Calculated results with some random noise added

According to approximate HSE06, Ga on Al's site next to a vacancy of Al in wurtzite AlN (remark: Ga_Al–v_Al can rearrange into a lower defect; v_Al can rearrange into a lower defect) has a binding energy (positive if they attract) (Ga_Al(0) + v_Al(-2) → Ga_Al–v_Al(-2)) of 0.09 eV.

According to approximate HSE06, the nearest-neighbour configuration of As occupying one N site and As at a site normally held by N in wurtzite GaN has a fixed-charge binding energy for As_N(0) + As_N(+1) → As_N–As_N(+1) of 0.9 eV.

At the approximate HSE06 level, the B_C-B_Si pair in 4H-SiC shows a E_B (neutral) of 1.45 eV.